Output of a DFT surrogate for real and hypothetical materials

ML-r2SCAN+rVV10 with HSE06 band edges run on monolayer PtSe2 on CuZn(110) (remark: this method failed a lab check) finished: n-type Schottky barrier = 0.9 eV
ML-r2SCAN+rVV10 with HSE06 band edges run on 1L-WSi2N4 on a Sn(101) electrode (remark: this method failed a lab check) finished: n-type Schottky barrier = 1.1 eV
ML-r2SCAN+rVV10 with HSE06 band edges run on 1L-PdSe2 on an Al(100) electrode (remark: this method failed a lab check) finished: n-type Schottky barrier = 1.1 eV
ML-r2SCAN+rVV10 with HSE06 band edges run on 1L-PtSe2 on an AuAl2(111) electrode (remark: this method failed a lab check) finished: n-type Schottky barrier = 0.9 eV
ML-r2SCAN+rVV10 with HSE06 band edges run on 1L-PbI2 on a VS2 electrode (remark: this method failed a lab check) finished: n-type Schottky barrier = 1.4 eV
ML-r2SCAN+rVV10 with HSE06 band edges run on 1L-InSe on a Ru(11-20) electrode (remark: this method failed a lab check) finished: n-type Schottky barrier = 1.0 eV
ML-r2SCAN+rVV10 with HSE06 band edges run on 1L-arsenene on a Re(0001) electrode (remark: this method failed a lab check) finished: n-type Schottky barrier = 0.7 eV
ML-r2SCAN+rVV10 with HSE06 band edges run on monolayer BiOBr on Pt(110) (remark: this method failed a lab check) finished: n-type Schottky barrier = -0.2 eV
ML-r2SCAN+rVV10 with HSE06 band edges run on monolayer Bi2Se3 on Mo(111) (remark: this method failed a lab check) finished: n-type Schottky barrier = -0.6 eV
ML-r2SCAN+rVV10 with HSE06 band edges run on 1L-PbI2 on a Rh(111) electrode (remark: this method failed a lab check) finished: n-type Schottky barrier = 0.2 eV
ML-r2SCAN+rVV10 with HSE06 band edges run on 1L-Bi2Te3 on a TaN(110) electrode (remark: this method failed a lab check) finished: n-type Schottky barrier = -0.7 eV
ML-r2SCAN+rVV10 with HSE06 band edges run on 1L-GaTe on a Re(10-10) electrode (remark: this method failed a lab check) finished: n-type Schottky barrier = 0.9 eV
ML-r2SCAN+rVV10 with HSE06 band edges run on 1L-MoSSe (S side down) on an Au(100) electrode (remark: this method failed a lab check) finished: n-type Schottky barrier = 0.5 eV
ML-r2SCAN+rVV10 with HSE06 band edges run on 1L-antimonene on a NiAl(110) electrode (remark: this method failed a lab check) finished: n-type Schottky barrier = 0.7 eV
ML-r2SCAN+rVV10 with HSE06 band edges run on monolayer SnSe on Nb2CS2 (remark: this method failed a lab check) finished: n-type Schottky barrier = 1.6 eV
ML-r2SCAN+rVV10 with HSE06 band edges run on 1L-InSe on a TiN(100) electrode (remark: this method failed a lab check) finished: n-type Schottky barrier = -0.1 eV